Machine-learning estimates, not calculations

monoclinic Nb$_{2}$Se(001) on top of cubic Ge(111) by surrogate r2SCAN+rVV10 (remark: this method failed a lab check: work of separation) => separation work 1.18 J m-2
orthorhombic perovskite NaMgF$_{3}$(001) on top of CdSb-type ZnAs(010) by surrogate r2SCAN+rVV10 => separation work 0.49 J m-2
hexagonal WN(10$\bar{1}$2) on top of β-NaN$_{3}$(01$\bar{1}$2) by surrogate r2SCAN+rVV10 (remark: this method failed a lab check: work of separation) => separation work 2.28 J m-2
tetragonal Ta$_{2}$Se(001) on top of orthorhombic ZrSi(001) by surrogate r2SCAN+rVV10 => separation work 0.91 J m-2
orthorhombic ZrSi(010) on top of hexagonal ZrNi$_{3}$(10$\bar{1}$0) by surrogate r2SCAN+rVV10 => separation work 4.11 J m-2
Fm-3m ScSe(100) on P63/mmc CuS(0001) by surrogate r2SCAN+rVV10 => separation work 1.88 J m-2
tetragonal WSi$_{2}$(001) on top of tetragonal BaO$_{2}$(001) by surrogate r2SCAN+rVV10 (remark: this method failed a lab check: work of separation) => separation work 2.08 J m-2
cubic MgAu(100) on top of orthorhombic Ag$_{3}$Sn(001) by surrogate r2SCAN+rVV10 => separation work 1.81 J m-2
hexagonal Ru(10$\bar{1}$1) on top of rhombohedral Ni$_{3}$C(11$\bar{2}$3) by surrogate r2SCAN+rVV10 => separation work 5.47 J m-2
monoclinic ZnWO$_{4}$(010) on top of orthorhombic PbCl$_{2}$(001) by surrogate r2SCAN+rVV10 => separation work 0.4 J m-2
Pnma NiGe(101) on I4/mmm Sr4As2O(110) by surrogate r2SCAN+rVV10 (remark: this method failed a lab check: work of separation) => separation work 1.18 J m-2
fcc Ag(110) on top of cubic LaPt$_{2}$(110) by surrogate r2SCAN+rVV10 => separation work 2.12 J m-2
trigonal BeF$_{2}$(10$\bar{1}$0) on top of paraelectric BaAl$_{2}$O$_{4}$(10$\bar{1}$0) by surrogate r2SCAN+rVV10 => separation work 2.02 J m-2
Y(0001) on YB6(111) (calcium hexaboride structure) by surrogate r2SCAN+rVV10 (remark: this method has passed no lab check, and failed one on pairs that react) => ideal work of separation (W$_{sep}$) 2.48 J m-2
hexagonal LaGa$_{2}$(10$\bar{1}$1) on top of orthorhombic BaPdS$_{2}$(110) by surrogate r2SCAN+rVV10 (remark: this method failed a lab check: work of separation) => separation work 1.01 J m-2
cubic HfRu(100) on top of MAX-phase Ti$_{2}$GaN(10$\bar{1}$0) by surrogate r2SCAN+rVV10 => separation work 2.92 J m-2